Surrogate-model predictions

tetragonal TiGa3(001) on top of tetragonal Nb3Si2(111) | ML-r²SCAN+rVV10 | ideal work of separation: 3.4 J/m²
I4/mcm Mo5Si3(110) on Cmcm InBr(010) | ML-r²SCAN+rVV10 (remark: this method failed a lab check: work of separation) | ideal work of separation: 1.5 J/m²
rhombohedral Y2C(0001) on top of orthorhombic YAlO3(110) | ML-r²SCAN+rVV10 (remark: this method failed a lab check: work of separation) | ideal work of separation: 1.5 J/m²
cubic LuRh2(100) on top of cubic Cs2TeBr6(100) | ML-r²SCAN+rVV10 (remark: this method failed a lab check: work of separation) | ideal work of separation: 0.6 J/m²